Estimates from a network trained on simulations for materials that may not exist (not calculations).

With ML-r2SCAN+rVV10 with HSE06 band edges, we obtain for P-6m2 MoC(10-10) on C2/m In2Ge2O7(010) (remark: this method failed a lab check) an electron Schottky barrier of 0.4 eV.